Surrogate-model predictions

Crystal & Space group & System & Functional & Remark & Result \\
\hline
zinc-blende CdTe & F-43m & Ga_Cd-Fe_i pair & ML-predicted HSE06 & shallow levels aren't counted & energy of the +2/+1 transition above the valence band top 0.61 eV \\
α-quartz SiO2 & - & one Re atom in place of a host Si atom next to an empty O lattice site & surrogate HSE06 & shallow levels aren't counted & (+1/0) level measured from the valence band maximum 4.24 eV \\